Neural-network predictions for known or invented materials (not first-principles results)

formula; theory; remark; ideal work of separation [J/m²]
Cu(001)/HfGeO4(112) (scheelite type); ML-r²SCAN+rVV10; this method failed a lab check; 1.70
Ag(111)/LiGaO2(100) (β-NaFeO2 type); ML-r²SCAN+rVV10; this method failed a lab check; 1.28
Pt(111)/TaC(110) (rock salt type); ML-r²SCAN+rVV10; this method failed a lab check; 4.87
Au(001)/Ti-terminated Ti2AlN(0001) (211 MAX type); ML-r²SCAN+rVV10; this method failed a lab check; 4.58